# Output of a DFT surrogate for real and hypothetical materials

melt-quenched amorphous As65Te35 (at.%) / ML-r2SCAN+D3 (remark: a learned potential made the glass) / predicted gap without tail states 1.08 eV
melt-quenched amorphous Sb30Te33Se37 (at.%) / ML-r2SCAN+D3 (remark: a learned potential made the glass) / predicted gap without tail states 1.00 eV
melt-quenched amorphous Si0.37Al0.32Sr0.31O1.151N0.253 / ML-HSE06 (remark: a learned potential made the glass) / predicted gap with tail states 4.20 eV
amorphous Sb44S56 / ML-HSE06 (remark: a learned potential made the glass) / predicted gap without tail states 2.17 eV
melt-quenched amorphous Si14Sb4Te82 (at.%) / ML-r2SCAN+D3 (remark: a learned potential made the glass) / predicted gap without tail states 1.01 eV
melt-quenched amorphous Al0.57Si0.37La0.06O1.084N0.401 / ML-r²SCAN (remark: a learned potential made the glass) / predicted gap with tail states 3.29 eV
melt-quenched amorphous (MgO)0.631(Al2O3)0.19(TiO2)0.179 / ML-HSE06 (remark: a learned potential made the glass) / predicted gap with tail states 4.62 eV
melt-quenched amorphous Ga45Sb13Te16S26 (at.%) / ML-HSE06 (remark: a learned potential made the glass) / predicted gap without tail states 1.92 eV
amorphous La43Al32As25 oxide / ML-HSE06 (remark: a learned potential made the glass) / predicted gap with tail states 5.16 eV
melt-quenched amorphous As33Te67 (at.%) / ML-r2SCAN+D3 (remark: a learned potential made the glass) / predicted gap without tail states 0.94 eV
amorphous Mg35Al31Ti23Si11 oxide / ML-HSE06 (remark: a learned potential made the glass) / predicted gap with tail states 4.59 eV
amorphous As5Si5Se90 / ML-HSE06 (remark: a learned potential made the glass) / predicted gap without tail states 2.27 eV
amorphous La52Si40Y8 oxynitride with 30% N / ML-HSE06 (remark: a learned potential made the glass) / predicted gap with tail states 4.02 eV
melt-quenched amorphous Ge6As61Se23S10 (at.%) / ML-r2SCAN+D3 (remark: a learned potential made the glass) / predicted gap without tail states 1.49 eV
amorphous Se25Ge19Ga11S45 / ML-r2SCAN+D3 (remark: a learned potential made the glass) / predicted gap without tail states 1.91 eV
melt-quenched amorphous Sr0.47Ga0.42Sc0.11O0.92N0.23 / ML-r²SCAN (remark: a learned potential made the glass) / predicted gap with tail states 2.57 eV